bilayer Zr5P2S4 by ML-r2SCAN+rVV10 (remark: this method failed a lab check) => ideal work of separation 0.374 J m-2
2L-NiS by ML-r2SCAN+rVV10 (remark: this method failed a lab check) => ideal work of separation 0.454 J m-2